These calculated values have been blurred a little, so none is exact

| Compound | Space group | Case | Functional | Remark | Result |
|---|---|---|---|---|---|
| monoclinic HfO2 | P21/c | Sr on Hf's site next to interstitial Cu | approximate HSE06 | the host may rearrange around Sr_Hf(0) | binding energy with pair and constituents neutral 5.9 eV |
| β-Ga2O3 | - | Be on Ga's site next to Ti on Ga's site | approximate HSE06 | - | fixed-charge binding energy (q = +1) 0.34 eV |
| monoclinic ZrO2 | - | O vacancy paired with Si substituting for Zr at nearest-neighbour distance | approximate HSE06 | - | binding energy (positive if they attract) (Fermi level at mid-gap) 1.57 eV |
| α-quartz SiO2 | - | C on O's site next to C on Si's site | approximate HSE06 | C_O–C_Si(+4) may not be converged; the host may rearrange around C_O–C_Si(+4) | transition level above valence band (+4/+2) -0.3 eV |